These calculated values have been blurred a little, so none is exact

monoclinic hafnium dioxide [No. 14], defect pair of a Sc substitutional on Hf and Cu at an interstitial site; approximate HSE06; binding energy (positive means attraction) for neutral defects 4.9 eV
carbon (C) [No. 227], defect pair of a substitutional Mg impurity and a substitutional Sn impurity; approximate HSE06; binding energy (positive means attraction) for Mg_C^{0} + Sn_C^{0} → (Mg_C-Sn_C)^{0} 5.09 eV
3C-carborundum [No. 216], defect pair of a B substitutional on C and an O substitutional on C; approximate HSE06; binding energy (positive means attraction) for B_C^{-1} + O_C^{+2} → (B_C-O_C)^{+1} 1.61 eV
beta-trisilicon tetranitride, defect pair of O at an interstitial site and O at an interstitial site; approximate HSE06 (remark: O_i–O_i can rearrange into a lower defect); binding energy (positive means attraction) for O_i^{-1} + O_i^{0} → (O_i-O_i)^{-1} 1.75 eV
monoclinic zirconium oxide, defect pair of a Hf substitutional on Zr and F at an interstitial site; approximate HSE06 (remark: Hf_Zr–F_i can rearrange into a lower defect; the host may rearrange around F_i(0); F_i can rearrange into a lower defect); binding energy (positive means attraction) for Hf_Zr^{0} + F_i^{0} → (Hf_Zr-F_i)^{0} 0.11 eV